A fitted model's guesses for known or invented materials (not first-principles results):

* O10P2Ti2Zn (Fdd2), Zn–P antisite pair, charge: 0: ML-DFT-r2SCAN energy to exchange two nearby atoms 3.4 eV
* F6MnSr2 (P-3m1), (0001) facet: ML-r²SCAN+U ionization potential 5.7 eV
* As29Sb11Se60 glass: ML-r²SCAN+D3 (remark: a learned potential made the glass) formation energy -0.1 eV/atom
* As2SbTe3Y6 (C2/m): ML-r²SCAN+rVV10 estimated band gap 0.0 eV
* gamma-pentaniobium trisilicide: ML-DFT-r2SCAN resistivity at 300 K 72 μΩ cm
* Zr75W15N10 glass: ML-DFT-r2SCAN (remark: a learned potential made the glass; the modulus is about 15% above a fully relaxed glass's) Young's modulus 92 GPa
* orthorhombic NiGe (001)/cubic ZnTe (110) interface: ML-r²SCAN+rVV10 (remark: this method failed a lab check) work of separation 0.9 J/m²
* polar orthorhombic ZrO2 (100)/cubic ZnS (100): ML-r²SCAN+rVV10 with HSE06 band edges valence offset (film less substrate) -2.4 eV
* (ZnO)0.582(Ga2O3)0.262(Al2O3)0.156 glass: ML-r²SCAN+rVV10 (remark: a learned potential made the glass) density 4.8 g/cm³
* TiPt8/InGaP2 (110): ML-r²SCAN with HSE06 band edges (remark: this method failed a lab check) electron barrier 0.8 eV
* RuV/a-Al2O3 interface: ML-DFT-r2SCAN (remark: a learned potential made the glass; this method failed a lab check) effective work function 4.1 eV
* KNb6Te8 (P-3): ML-r²SCAN+rVV10 estimated band gap 0.0 eV
* vanadium diphosphide (VP2) (I4/mmm), neutral vacant phosphorus site (Va(P)), μ_P at the P-rich limit: ML-DFT (LDA) formation energy 1.4 eV
* Be3Te4Zn (Pmn2_1), carriers: holes: ML-HSE06 with spin-orbit coupling where it matters, averaged at 300 K, over all directions mean hole mass in HSE06 0.4 mₑ
* As2Cu6Mg4O16U (R-3), neutral vacant copper site (VCu), μ_Cu at the Cu-rich limit: ML-DFT-r2SCAN formation energy 0.7 eV
* Al7B8F32Re (P1), (1-31) facet: ML-DFT-r2SCAN surface energy 0.2 J/m2
* Rb2CdMg4P4 (Cmcm), (100) surface: ML-DFT-r2SCAN ionization potential 3.0 eV
* BTa5 (C2/m): ML-r²SCAN+rVV10 bulk modulus 224 GPa
* P4/nmm PrOI(001) on I4/mmm BaO2(001): ML-r²SCAN+rVV10 (remark: this method failed a lab check) work of separation 0.3 J/m²
* amorphous Hf49Al31Zr20 oxide: ML-DFT-r2SCAN (remark: a learned potential made the glass) static dielectric constant 17
* crystalline Nb3YN4 on amorphous HfO2 with 2 O/nm² between them: ML-DFT-r2SCAN (remark: a learned potential made the glass; this method failed a lab check) effective work function 4.2 eV
* crystalline MoTc/a-HfO2 interface, interfacial oxygen 4.5 nm⁻²: ML-DFT-r2SCAN (remark: a learned potential made the glass; this method failed a lab check) effective work function 4.5 eV
* Ce (001)/ζ-Fe2N-type W2C (101): ML-r²SCAN+rVV10 (remark: this method failed a lab check) work of separation 3.9 J/m²
* HgPSe3 homobilayer: ML-r²SCAN+rVV10 (remark: this method failed a lab check) work of separation 0.27 J/m²
* AlLu15O16Se8 (Cm), (001) facet: ML-DFT-r2SCAN surface energy 0.8 J/m2
* BaFeO6SrW (C2): ML-DFT-HSE06 estimated band gap 2.0 eV
* MnC6N2H4Br2 (P2_1), (101) facet, from the bulk band edges: ML-r²SCAN+rVV10 ionization potential 5.9 eV
* Tl4PbS4 (P-1): ML-DFT-HSE06 estimated band gap 1.6 eV
* LiMg22Y6 (Fm-3m): ML-DFT-r2SCAN formation energy -0.1 eV/atom
* Mn5Pb4 (Pnma), Pb–Mn antisite pair, charge: 0: ML-DFT-r2SCAN energy to exchange two nearby atoms 1.0 eV
* Dy2Au2Sn (P4/mbm), (210) surface: ML-DFT-r2SCAN work function 3.8 eV
* glassy Zr85Fe11Nb4: ML-DFT-r2SCAN (remark: a learned potential made the glass) density 6.7 g/cm³